Estimates for ideal, clean interfaces

formula, theory, remark, work of separation [J/m²]
Pm-3n Nb3Sn(111) on Fm-3m Ag(111), ML-predicted r2SCAN+rVV10, -, 2.4
film of Rh2P (100) (Fm-3m) on Pr2O2Se (01-11) (P-3m1), ML-predicted r2SCAN+rVV10, this method failed a lab check: work of separation, 2
film of CoSn2 (101) (I4/mcm) on Cu3Al (001) (Pmmn), ML-predicted r2SCAN+rVV10, -, 2